Estimated by a model fitted to DFT

Compound & System & Method & Migration barrier [eV] \\
\hline
ordered zinc-blende In$_{0.5}$Ga$_{0.5}$As & Pt interstitial migration, q=0 & ML-predicted r²SCAN & 0.49 \\
3C-SiC & V$_{C}$-mediated Cu$_{C}$ diffusion, q=-1 & ML-estimated r²SCAN & 5.29 \\